Surrogate-model predictions

The As_O-Ga_La pair in hexagonal La2O3 (P-3m1) was studied in ML-predicted HSE06, where its fixed-charge binding energy for As_O(+1) + Ga_La(0) → As_O–Ga_La(+1) equals 1.4 eV.
Within ML-predicted HSE06, Al at an Y site paired with Mo replacing an Y atom in bixbyite Y2O3 is found to have a binding energy (positive if they attract) (Al_Y(-1) + Mo_Y(-1) → Al_Y–Mo_Y(-2)) of 0.48 eV.
The Cl_O-P_Zn pair in wurtzite ZnO was studied in estimated HSE06, where its binding energy at E_F = mid-gap equals -1.5 eV.
A H_i interstitial beside Ta substituting for Ca in cubic CaF2 was studied in surrogate HSE06, where its pair binding energy at total charge +4 equals -1 eV.